| Compound | Symmetry | Functional | Remark | Estimated energy difference ΔE (absorption onset minus band gap) [eV] |
|---|---|---|---|---|
| LiSrSbS3 | P21/c | ML-r2SCAN shifted to the HSE06 gap | - | 0.21 |
| As1 Cs1 S2 | Pna2₁ | ML-r2SCAN shifted to the HSE06 gap | - | 0.10 |
| Mn2 Ni1 O10 Si2 Yb2 | P1̄ | ML-r2SCAN+U shifted to the HSE06 gap | - | 0.01 |
| As4 O22 Pr1 Sr8 V1 | P1̄ | ML-r2SCAN shifted to the HSE06 gap | 4f levels left out | 0.11 |
| Cu1 K5 O2 Te1 | P4/mmm | ML-r2SCAN+rVV10 shifted to the HSE06 gap | - | 0.54 |
| MnGeWS6 | P21/c | ML-r2SCAN shifted to the HSE06 gap | - | 0.19 |
| Cu1 Ga1 O6 Ta1 | P4₂nm | ML-r2SCAN+U shifted to the HSE06 gap | - | 0.15 |
| barium tartrate (C₄H₄BaO₆) | P2₁2₁2₁ | ML-r2SCAN+rVV10 shifted to the HSE06 gap | - | 0.08 |